Estimates from a network trained on simulations for materials that may not exist

According to ML-LDA, the (111) surface of Co3AgN (space group Pm-3m) has an electron work function of 5.36 eV.